Approximate values: calculated results with some random noise added.

Property: conduction band offset (KNbO3 relative to PbTiO3); system: PbTiO3/KNbO3 on PbTiO3(001) (remark: this method failed a lab check: barrier for electrons); approximate dielectric-dependent hybrid + spin-orbit coupling value: about -0.2 eV.
Approximate dielectric-dependent hybrid + spin-orbit coupling predicts the conduction band offset (β-Ga2O3 relative to β-Al0.25Ga1.75O3) for a β-(AlxGa1−x)2O3 (x = 0.125)/β-Ga2O3 heterostructure on a (−201) β-Al0.75In0.25GaO3 substrate to be -0.34 eV.
This section concerns an In0.375Al0.3125Ga0.3125P/GaAs1−xPx (x = 0.4375) heterostructure on a (001) GaAs substrate, whose conduction band offset (GaAs0.5625P0.4375 relative to In0.375Al0.3125Ga0.3125P) in approximate HSE06 + spin-orbit coupling is 0.15 eV.
In the approximate HSE06 + spin-orbit coupling description of an In0.4375Al0.1875Ga0.375As/InP heterostructure on a (001) InP substrate, the conduction band offset (InP relative to In0.4375Al0.1875Ga0.375As) is about 0.28 eV.
Checked the approximate HSE06 + spin-orbit coupling conduction band offset (Al0.125Ga0.875N relative to In0.125Al0.1875Ga0.6875N) for an In0.125Al0.1875Ga0.6875N/AlxGa1−xN (x = 0.125) heterostructure on a (0001) GaN substrate and got 0.4 eV.
Property: conduction band offset (Ba0.5Pb0.5SnO3 relative to Ba0.5Pb0.5HfO3); system: a BaxPb1−xHfO3 (x = 0.5)/BaxPb1−xSnO3 (x = 0.5) heterostructure on a (001) Ba0.5Pb0.5HfO3 substrate (remark: this method failed a lab check: barrier for electrons); approximate dielectric-dependent hybrid + spin-orbit coupling value: about -2.0 eV.
